A fitted model's guesses:

Task: estimate the ML-r²SCAN+U result for NiMn$_2$TiO$_6$ (space group R$\bar{3}$).
Answer: estimated direct band gap 1.13 eV